Surrogate-model predictions

compound  space group  case  theory  remark  result
monoclinic zirconia  -  interstitial vanadium neighboring C incorporated on the Zr sublattice  estimated HSE06  -  binding energy (positive if they attract) (between neutral defects) 2.44 eV
4H-SiC  -  +2 state of mobile interstitial W  ML-predicted r2SCAN  -  long-range migration barrier 2.71 eV
rock-salt TiC  -  Pt_C–V_C pair  estimated r2SCAN  -  long-range migration barrier 4.78 eV
InGaZnO4  P2/m  La_In-Li_i complex, an ordered alloy  ML-predicted HSE06  -  neutral-state association energy 0.1 eV
monoclinic HfO2  -  Sr atom occupying a Hf site paired with substitutional Te on the O sublattice  ML-HSE06  -  binding energy (positive if they attract) (Sr_Hf(-2) + Te_O(+2) → Sr_Hf–Te_O(0)) 1.94 eV
fluorite CeO2  -  La at a Ce site paired with Si at a Ce site  ML-HSE06  shallow levels aren't counted  ε(+1/0) above the valence band maximum 0.8 eV
diamond cubic Si  Fd-3m  single Li interstitial adjacent to an interstitial Cl atom  ML-predicted HSE06  -  complex binding energy for total charge +1 0.36 eV
low quartz (SiO₂)  -  complex of a substitutional gallium impurity at the silicon site and vanadium in an interstitial position  ML-estimated hybrid DFT (HSE06)  shallow levels aren't counted  transition level above valence band (+1/0) 4.49 eV